{"formula": "Al0.5In0.5As/Al0.75Ga0.25As0.5625Sb0.4375 heterojunction, coherently strained to (001)-oriented InP", "xc": "ML-HSE06 + spin-orbit coupling", "remark": "this method failed a lab check", "electron barrier from the first layer into the second [eV]": 0.45}
{"formula": "Ga0.125In0.875As/Al0.9375In0.0625Sb heterojunction, coherently strained to (110)-oriented InAs", "xc": "ML-HSE06 + spin-orbit coupling", "remark": "this method failed a lab check", "electron barrier from the first layer into the second [eV]": 1.34}
{"formula": "InP0.375As0.625/Al0.625In0.375As heterojunction, coherently strained to (001)-oriented GaAs", "xc": "ML-HSE06 + spin-orbit coupling", "remark": "this method failed a lab check", "electron barrier from the first layer into the second [eV]": 0.71}
{"formula": "Si0.34375Ge0.65625/Zn0.4375Cd0.5625S on ZnSe(001)", "xc": "ML-HSE06 + spin-orbit coupling", "remark": "this method failed a lab check", "electron barrier from the first layer into the second [eV]": -0.26}
{"formula": "CdS0.125Se0.5625Te0.3125/AlSb heterojunction, coherently strained to (001)-oriented InP", "xc": "ML-HSE06 + spin-orbit coupling", "remark": "this method failed a lab check", "electron barrier from the first layer into the second [eV]": 0.92}
{"formula": "Ge0.96875Sn0.03125/Si on Si(001)", "xc": "ML-HSE06 + spin-orbit coupling", "remark": "this method failed a lab check", "electron barrier from the first layer into the second [eV]": -0.38}
{"formula": "GaSb/InAs0.1875P0.8125 on GaAs(001)", "xc": "ML-HSE06 + spin-orbit coupling", "remark": "this method failed a lab check", "electron barrier from the first layer into the second [eV]": -0.36}
{"formula": "In0.25Al0.4375Ga0.3125Sb/In0.625Ga0.375As0.8125P0.1875 on GaSb(001)", "xc": "ML-HSE06 + spin-orbit coupling", "remark": "this method failed a lab check", "electron barrier from the first layer into the second [eV]": -1.15}
{"formula": "CdSe/AlAs on GaSb(001)", "xc": "ML-HSE06 + spin-orbit coupling", "remark": "this method failed a lab check", "electron barrier from the first layer into the second [eV]": 0.67}
{"formula": "Zn0.5Cd0.5Se/Si0.1875Ge0.8125 on Si0.5Ge0.5(001)", "xc": "ML-HSE06 + spin-orbit coupling", "remark": "this method failed a lab check", "electron barrier from the first layer into the second [eV]": 0.38}
{"formula": "Ge0.75Si0.25/Ga0.5In0.5P heterojunction, coherently strained to (001)-oriented Al0.6875Ga0.3125P", "xc": "ML-HSE06 + spin-orbit coupling", "remark": "this method failed a lab check", "electron barrier from the first layer into the second [eV]": 0.15}
{"formula": "In0.75Al0.25As0.5P0.5/Ga0.375In0.625As heterojunction, coherently strained to (001)-oriented GaSb", "xc": "ML-HSE06 + spin-orbit coupling", "remark": "this method failed a lab check", "electron barrier from the first layer into the second [eV]": -0.50}
{"formula": "Ga0.375In0.625Sb/In0.0625Al0.4375Ga0.5As0.25Sb0.75 heterojunction, coherently strained to (001)-oriented In0.1875Al0.8125As0.5Sb0.5", "xc": "ML-HSE06 + spin-orbit coupling", "remark": "this method failed a lab check", "electron barrier from the first layer into the second [eV]": 0.38}
{"formula": "GaAs0.25Sb0.75/In0.125Al0.875Sb on AlSb(001)", "xc": "ML-HSE06 + spin-orbit coupling", "remark": "this method failed a lab check", "electron barrier from the first layer into the second [eV]": 0.88}
{"formula": "CdSe0.0625Te0.9375/CdTe on CdTe(001)", "xc": "ML-HSE06 + spin-orbit coupling", "remark": "this method failed a lab check", "electron barrier from the first layer into the second [eV]": 0.08}
{"formula": "AlAs0.5Sb0.5/GaAs0.4375Sb0.5625 on GaSb(001)", "xc": "ML-HSE06 + spin-orbit coupling", "remark": "this method failed a lab check", "electron barrier from the first layer into the second [eV]": -0.53}